A fitted model's guesses for real and hypothetical materials

compound	symmetry	method	resistivity at 300 K [μΩ cm]
orthorhombic Hf6Si5	Ibam	ML-r²SCAN	102
orthorhombic MoAl3	Immm	ML-r²SCAN	22.6
Ti5PSe5	C2/m	ML-GGA-PBEsol	83
orthorhombic ScPtBe	Cmcm	ML-r²SCAN	22.4
orthorhombic Zr2PdN	Cmcm	ML-r²SCAN	39.3
tetragonal Tc5Si3	I4/mcm	ML-r²SCAN	147
rhombohedral Nb3V3Sn2Sb3	R-3	ML-r²SCAN	132
orthorhombic TiNbCu5Ir	Imm2	ML-r²SCAN	30.0
trigonal RhInGa	P312	ML-r²SCAN	22.6
SrCa3Sn2Pt7Au2	P3m1	ML-r²SCAN	20.2
trigonal Ti2HgO	P-3m1	ML-GGA-PBEsol	37.2
DyCoB4	Pbam	ML-r²SCAN	34.8